Provenance: each value below was estimated by a machine-learned model emulating the named method, and none was calculated or measured. Some random noise has been added.

In ML-estimated r2SCAN, the segregation energy per atom (most stable interface position minus a position inside the semiconductor) associated with tellurium occupying one Si site placed at the NiZn-on-Si(100) interface (remark: an idealized interface) is -1.3 eV.
The ML-estimated r2SCAN value of the interfacial segregation energy for the TiSi (FeB type)/SiGe(110) interface with nickel at an interstitial site (remark: an idealized interface) is -2.2 eV.
Our ML-estimated r2SCAN estimate of the segregation energy per dopant atom for an extra chromium atom between lattice sites at an interface site in the V3Pd/Si(111) stack (remark: an idealized interface) is -2.9 eV.
The value we adopt for the ML-estimated r2SCAN bulk-to-interface segregation energy of nickel at an interstitial site at the interface of Si3Ge(001) with an overlayer of Al0.5Ca0.5O0.91N0.23 (remark: an idealized interface; a learned potential made the glass) is 0.26 eV.
The value we adopt for the ML-estimated r2SCAN segregation energy (negative when the best interface site is more stable than a site inside the semiconductor) of one tellurium atom in place of a host Si atom sitting between the V (bcc) film and the Si(110) surface (remark: an idealized interface) is -1.9 eV.
As for ruthenium at an interstitial site at the interface between NiP and Si(110) (remark: an idealized interface), the dopant segregation energy (positive if the dopant prefers the semiconductor interior to every interface site) with ML-estimated r2SCAN comes out at -1.8 eV.
Applied to the carbon-on-Si substitution where PdCu3 meets SiGe(110) (remark: an idealized interface), ML-estimated r2SCAN gives the interface segregation energy (referenced to the dopant inside the semiconductor, negative if the best interface site attracts it) as about -0.2 eV.
Based on ML-estimated r2SCAN, the bulk-to-interface transfer energy (dopant energy at the best interface site minus that in the semiconductor) for zinc substituting for Si at the boundary between Si3Ge(001) and a film of Al2O3 (remark: an idealized interface; a learned potential made the glass) is estimated at -0.22 eV.
In ML-estimated r2SCAN, the segregation energy associated with antimony occupying one Si site at the interface of Si(110) with an overlayer of Ti2Cu3 (relaxed from COD 1525232) (remark: an idealized interface) is about -0.5 eV.
Estimated interfacial segregation energy (energy at the preferred interface site, taking the semiconductor interior as zero) for the B_Ge substitutional defect at the interface of Ge(111) with an overlayer of Au (fcc) (remark: an idealized interface) (ML-estimated r2SCAN): 0.1 eV.
Q: What is the ML-estimated r2SCAN segregation energy per atom (most stable interface position minus a position inside the semiconductor) for the Cr_i defect at the interface between Ir and Si(100) (remark: an idealized interface)? A: -2.68 eV.
Our ML-estimated r2SCAN estimate of the energy of segregation (dopant at the optimal interface site minus dopant in the semiconductor) for an interstitial chromium atom at the junction of ZrSi2 and Si(110) (remark: an idealized interface) is -1.66 eV.
The entry for Nb5Si3 on SiGe(100) with an extra molybdenum atom between lattice sites at the interface (remark: an idealized interface) records the ML-estimated r2SCAN best-site segregation energy (interface minus semiconductor interior) as -2.8 eV.
For the interface segregation energy (referenced to the dopant inside the semiconductor, negative if the best interface site attracts it) for an interstitial molybdenum atom at the boundary between SiGe(100) and a film of V3Si (remark: an idealized interface), the ML-estimated r2SCAN value is about -3.0 eV.
Modelling RhGe on SiGe(110) with the hafnium interstitial at the interface (remark: an idealized interface) with ML-estimated r2SCAN, one finds that the segregation energy (final minus initial energy as the dopant leaves the semiconductor interior for the best interface site) is -2.95 eV.
In ML-estimated r2SCAN, the interface segregation energy (referenced to the dopant inside the semiconductor, negative if the best interface site attracts it) associated with the vanadium interstitial in the interfacial region of SiO2/Ge(100) (remark: an idealized interface; a learned potential made the glass) is -2.9 eV.
